Neural-network predictions for materials that may not exist:

## Y6Mg3Zn9Co4Pt (P-3m1)
ML-r2SCAN results
DFT+SOC formation energy: -0.3 eV per atom

## hexagonal ThNiAl (P6̄2m)
ML-r2SCAN results
DFT+SOC formation energy: -0.6 eV per atom